Estimates for ideal, clean interfaces

According to ML-estimated r2SCAN+rVV10, a V3Sn(110)/V(110) stack has an interfacial work of separation of 5.2 J m-2.
According to ML-estimated r2SCAN+rVV10, P6/mmm TiB2(10-12) on Cmcm FeAl6(100) has an interfacial work of separation of 3.3 J m-2.